* Al25.6Hf10.2Ti1.9O62.4 glass: ML-r2SCAN+rVV10 (remark: a learned potential made the glass) energy of formation ΔE_f -3.38 eV atom⁻¹
* Hf13Zr11.9Al10.2O65 glass: ML-r2SCAN+rVV10 (remark: a learned potential made the glass) ρ 6.58 g/cm³